Estimated by a model fitted to DFT

When YRh$_{2}$(111) grown on InSe(0001) [P6$_{3}$/mmc] is calculated with estimated r2SCAN+rVV10 (remark: this method failed a lab check: work of separation), the work of separation (WoS) is 1.59 J/m2.

When ThTe(111) grown on Hf$_{2}$Ge(112) is calculated with estimated r2SCAN+rVV10, the work of separation (WoS) is 3.2 J/m2.